| Compound | Symmetry | System | Theory | Surface energy [J m⁻²] |
|---|---|---|---|---|
| MgW2MoN6 | R3m | (11-20) surface | ML-r²SCAN | 3.35 |